crystal & space group & system & theory & remark & result \\
\hline
MnCr(PO$_4$)$_2$ & P2$_1$/m & at 300 K & ML-r2SCAN+U & - & κ$_{lat}$ without phonon-isotope scattering 11 W/m·K \\
Sc$_4$GePSe$_2$ & P2/m & - & ML-r2SCAN & - & bulk modulus K 88 GPa \\
FeRhPtGa & I$\bar{4}$m2 & - & ML-r2SCAN & - & Drude plasma frequency 5.5 eV \\
Ti$_{17}$Nb$_3$Al$_6$Mo$_4$ & R$\bar{3}$m & - & ML-r2SCAN, quasi-harmonic to first order & - & r2SCAN-calculated average linear thermal expansivity at T = 300 K 7 ×10⁻⁶ K⁻¹ \\
Rb$_2$CaPbF$_8$ & I$\bar{4}$ & - & ML-r2SCAN & - & estimated VBM–CBM gap 3.5 eV \\
Ge4TaSi4 & P-6m2 & - & ML-r2SCAN & - & elastic shear modulus 57 GPa \\
junction between In$_{0.1875}$Ga$_{0.8125}$As$_{0.1875}$Sb$_{0.8125}$ and ZnS, strained to GaAs (001) & - & - & ML-HSE06 with spin–orbit coupling & this method failed a lab check & CBO (second layer relative to the first layer) 0.2 eV \\
zirconium pentatelluride (ZrTe$_5$) & P$\bar{1}$ & (0 1 0) slab & ML-r2SCAN & - & E$_{surf}$ 0.1 J m⁻² \\